Learned estimates of DFT results for real and hypothetical materials (not calculations).

ZrPdAuIn (space group F-43m) by ML-DFT-r2SCAN -> incompressibility 146 GPa